Machine-learning estimates, not calculations

Q: What does ML-r²SCAN+rVV10 give for a film of NaInSe₂ (011̄2) on RbNdO₂ (101̄4)?
A: The work of separation W_sep is 0.5 J m⁻².

Q: What does ML-r²SCAN+rVV10 give for a Rh (001) coating on VB (111) (CrB type) (remark: this method has passed no lab check, and failed one on pairs that react)?
A: The work of separation W_sep is 5.9 J m⁻².

Task: estimate the ML-r²SCAN+rVV10 result for a Pt (111) coating on TiB (101) (FeB type) (remark: this method has passed no lab check, and failed one on pairs that react).
Answer: work of separation W_sep 4.5 J m⁻²

Q: What does ML-r²SCAN+rVV10 give for an Y (0001) coating on RuSi (110) (caesium chloride type) (remark: this method has passed no lab check, and failed one on pairs that react)?
A: The work of separation W_sep is 3.1 J m⁻².

Q: What does ML-r²SCAN+rVV10 give for a film of Ag₂F (101̄0) on 4H SiC (101̄0) (remark: this method failed a lab check: work of separation)?
A: The work of separation W_sep is 2.8 J m⁻².

Task: estimate the ML-r²SCAN+rVV10 result for a film of ScS (100) on BaSnO₃ (100) (remark: this method failed a lab check: work of separation).
Answer: work of separation W_sep 2.5 J m⁻²

Task: estimate the ML-r²SCAN+rVV10 result for a film of Nb₃Al₂C (110) on YbSi₂ (112̄0).
Answer: work of separation W_sep 2.7 J m⁻²

Task: estimate the ML-r²SCAN+rVV10 result for Fd-3m HfW2(111) on P63/mmc MoS2(0001) (remark: this method failed a lab check: work of separation).
Answer: work of separation W_sep 2.6 J m⁻²